Output of a DFT surrogate

Cs7Hf2C2I6N5 [R-3m], Sr on Cs's site by ML-r2SCAN with HSE06 band edges (remark: further charges may be stable) => (0/-) thermodynamic transition level above the valence band edge 3.7 eV